compound  space group  functional  conduction spin splitting [meV]
monoclinic AgSc₂Se₃Cl  P2/c, no. 13  ML-r²SCAN + SOC  0.0
orthorhombic HgBeS₂  Pmn2₁, no. 31  ML-r²SCAN + SOC  0.0
orthorhombic ordered Mg₀.₇₅Zn₀.₂₅O  Cmmm, no. 65  ML-r²SCAN + SOC  0.0
monoclinic LiMgZnH₅  C2/c, no. 15  ML-r²SCAN + SOC  0.0
tetragonal Ba₃Sc₂O₅F₂  I4/mmm, no. 139  ML-r²SCAN + SOC  0.0
Na2MoO2F4  C2/m  ML-r²SCAN + SOC  0.0
Si12H22CdF4O14  P-1  ML-r²SCAN + SOC  0.0
RbRe3O6F10  P-1  ML-r²SCAN + SOC  0.0
monoclinic RbZnBrF₂  P2₁/m, no. 11  ML-r²SCAN + SOC  0.0
triclinic C₉H₁₈N₄O₆  P1, no. 1  ML-r²SCAN + SOC  0.0
In4GaAs5  Imm2  ML-r²SCAN + SOC  0.0
monoclinic In₂Sn₂O₅  P2/c, no. 13  ML-r²SCAN + SOC  0.0